Values estimated by a neural network for known or invented materials (not simulated directly).

We ran ML-r2SCAN+rVV10 on C12H14N4O3 (space group P-1) and found that its electron effective mass is 8 m_e.
When Pt3Sn(111) on Ti-ended Ti2GaC(0001) (211 MAX structure) is calculated with ML-r2SCAN+rVV10 (remark: this method failed a lab check), the work of separation is 5.0 J/m².